Machine-learning estimates, not calculations

Calculations on a defect pair of a substitutional cadmium impurity at the hafnium site and beryllium at an interstitial site in monoclinic hafnium(IV) oxide with ML-predicted HSE06 hybrid DFT yield a pairing energy for Cd_{Hf}′ + Be_{i}•• ⇌ (Cd_{Hf}–Be_{i})• (energy cost of separating the pair) of 1.13 eV.
With surrogate HSE06 hybrid DFT, we obtain for a defect pair of a substitutional selenium impurity at the carbon site and a carbon vacancy defect in 4H-carborundum a pairing energy for Se_{C}•• + Vac_{C}•• ⇌ (Se_{C}–Vac_{C})•••• (energy cost of separating the pair) of -1.1 eV.